Surrogate-model predictions for known or invented materials (not first-principles results):

When trigonal TiMg2Cl6 (P-31m, #162) is calculated with ML-r²SCAN+U+rVV10, the hole effective mass m_p* is 17 m0. When a dilute Ta impurity in fcc Cu is calculated with ML-r²SCAN, the solution energy E_sol (elemental solute reference) is 1.4 eV.